Estimated by a model fitted to DFT

Compound, Space group, Case, Method, Remark, Result
ZrO2, P21/c, "Mn migration by the interstitial mechanism, monoclinic, charge +1", ML-predicted r2SCAN meta-GGA, -, migration barrier 2.88 eV
β-Ga2O3, C2/m, Ca on Ga's site next to interstitial Cl, ML-predicted HSE06 hybrid DFT, -, E_bind for Ca_Ga⁻ + Cl_i⁺ ⇌ (Ca_Ga-Cl_i)⁰ (positive means attraction) 0.87 eV
silicon carbide, F-43m, "migration of the S_C–V_C pair, 3C, charge state +2", surrogate r2SCAN meta-GGA, -, migration barrier 5.15 eV
diamond cubic silicon, -, S–K defect pair (S_Si–K_i), ML-estimated HSE06 hybrid DFT, -, E_bind for S_Si⁰ + K_i⁺ ⇌ (S_Si-K_i)⁺ (positive means attraction) 0.72 eV
wurtzite gallium(III) nitride, P63mc, W–Na defect pair (W_Ga–Na_i), ML-predicted HSE06 hybrid DFT, -, E_bind for Fermi level at the conduction band minimum (positive means attraction) 0.48 eV
bromellite (beryllia), -, S–Ta defect pair (S_O–Ta_Be), ML-estimated HSE06 hybrid DFT, shallow levels aren't counted, E(−/0) - E_VBM 7.42 eV
diamond-cubic germanium, Fd-3m, Zn-vacancy complex (Zn_Ge–V_Ge), estimated HSE06 hybrid DFT, -, E_bind for neutral defects (positive means attraction) 1.34 eV
InGaZnO4, P2/m, "Ge on In's site next to Zn on O's site, an ordered alloy", estimated HSE06 hybrid DFT, -, E_bind for neutral defects (positive means attraction) 1.71 eV
monoclinic hafnium dioxide, -, Ag–Cu defect pair (Ag_Hf–Cu_i), estimated HSE06 hybrid DFT, shallow levels aren't counted, E(2−/−) - E_VBM 3.34 eV
theta-aluminium oxide, -, Mg–Cu defect pair (Mg_Al–Cu_i), ML-HSE06 hybrid DFT, -, E_bind for Mg_Al⁻ + Cu_i⁺ ⇌ (Mg_Al-Cu_i)⁰ (positive means attraction) 0.82 eV
BN, F-43m, Mn on B's site next to Si on B's site, surrogate HSE06 hybrid DFT, -, E_bind for Mn_B⁻ + Si_B⁰ ⇌ (Mn_B-Si_B)⁻ (positive means attraction) 1.2 eV
hafnon (hafnium orthosilicate), -, Sn–F defect pair (Sn_Hf–F_i), ML-HSE06 hybrid DFT, -, E_bind for Sn_Hf⁰ + F_i⁰ ⇌ (Sn_Hf-F_i)⁰ (positive means attraction) 0.06 eV
yttrium oxyfluoride, R-3m, "migration of the Hf_Y–V_Y pair, rhombohedral, charge state -2", surrogate r2SCAN meta-GGA, -, migration barrier 3.19 eV
zinc blende gallium(III) arsenide, F-43m, Al–C defect pair (Al_Ga–C_As), ML-estimated HSE06 hybrid DFT, -, E_bind for neutral defects (positive means attraction) 0.07 eV
cubic scandium(III) oxide, Ia-3, B–Cl defect pair (B_Sc–Cl_O), ML-HSE06 hybrid DFT, -, E_bind for neutral defects (positive means attraction) 1.91 eV
tungstenite (tungsten disulphide), P63/mmc, F–F defect pair (F_S–F_i), surrogate HSE06 hybrid DFT, -, E_bind for F_S⁺ + F_i⁻ ⇌ (F_S-F_i)⁰ (positive means attraction) 1.37 eV
MgO, Fm-3m, F on O's site next to S on O's site, ML-predicted HSE06 hybrid DFT, -, E_bind for neutral defects (positive means attraction) 0.15 eV
A-lanthanum(III) oxide, -, C–Sc defect pair (C_La–Sc_La), ML-predicted HSE06 hybrid DFT, -, E_bind for Fermi level in the middle of the gap (positive means attraction) 0.5 eV
rutile titania, -, C–Ta defect pair (C_O–Ta_Ti), surrogate HSE06 hybrid DFT, -, E_bind for C_O⁶⁺ + Ta_Ti⁺ ⇌ (C_O-Ta_Ti)⁷⁺ (positive means attraction) -0.15 eV
wurtzite zinc(II) oxide, -, I–In defect pair (I_O–In_Zn), ML-predicted HSE06 hybrid DFT, -, E_bind for I_O⁺ + In_Zn⁺ ⇌ (I_O-In_Zn)²⁺ (positive means attraction) -0.66 eV
zinc(II) selenide, F-43m, "migration of the Y_Zn–V_Zn pair, zinc-blende, charge state -1", surrogate r2SCAN meta-GGA, -, migration barrier 1.62 eV
rhombohedral lanthanum aluminum oxide, R-3c, Ga–K defect pair (Ga_La–K_La), ML-estimated HSE06 hybrid DFT, -, E_bind for neutral defects (positive means attraction) 0.88 eV
cubic indium sesquioxide, -, Li–vacancy defect pair (Li_In–V_In), surrogate HSE06 hybrid DFT, -, E_bind for Li_In²⁻ + V_In⁰ ⇌ (Li_In-V_In)²⁻ (positive means attraction) 0.71 eV
α-quartz GeO2, P3121, interstitial Fe next to interstitial Mn, surrogate HSE06 hybrid DFT, -, E_bind for Fe_i⁰ + Mn_i⁰ ⇌ (Fe_i-Mn_i)⁰ (positive means attraction) 0.62 eV